Q: What does ML-r²SCAN give for Ba3Ge6O12N2 (P-3, no. 147)?
A: The mean linear CTE at room temperature is 9.4 10⁻⁶/K.